## scandium oxysulfide (Sc2O2S) (space group P6_3/mmc)
ML-r2SCAN results
polaron-renormalised hole mass: 1.39 m0